Surrogate-model predictions

compound & method & work of separation [J m⁻²] \\
\hline
Pm$\bar{3}$m HoMg(110)/P6/mmm NdGa$_2$(0001) interface & ML-predicted r²SCAN+rVV10 & 2.4 \\
Fm-3m TiC(100) on Pm-3m NbO(100) & ML-predicted r²SCAN+rVV10 & 4.9 \\